Neural-network predictions for real and hypothetical materials

Q: What does ML-DFT (r2SCAN) give for LiMg3Pb2 (Pn-3m, no. 224)?
A: The resistivity ρ at 300 K is 37.8 uOhm cm.

Q: What does ML-DFT (r2SCAN) give for HfP (012) (Pmma, no. 51)?
A: The work function is 4.00 eV.

Q: What does ML-r2SCAN+rVV10 give for the neutral In vacancy in In2Rh (R-3m, no. 166) (In-rich)?
A: The ΔE_f is 1.64 eV.

Task: estimate the ML-r2SCAN+rVV10 with HSE06 band edges result for a film of Pt3Sn(111) on CaWO4(112).
Answer: barrier height Φ_Bn 1.87 eV